compound; space group; functional; absorption cross section per unit volume of a small sphere in water from 400 to 700 nm [μm²/μm³]
ZnCaY₂; P4/mmm, No. 123; ML-DFT-r2SCAN; 31.4